Machine-learning estimates for real and hypothetical materials (not calculations):

an ML model of a learned potential run on amorphous 34Ga2O3–58.2TiO2–7.8Sc2O3 (mol%) finished: specific mass = 4.32 g/cc
an ML model of a learned potential run on melt-quenched amorphous Sr0.51Si0.49OxNy (N/(N+O) = 0.27) finished: specific mass = 3.74 g/cc
an ML model of a learned potential run on a-Ga65Ge35 finished: specific mass = 4.81 g/cc
an ML model of a learned potential run on amorphous Al81Si14Sc5 oxide finished: specific mass = 2.88 g/cc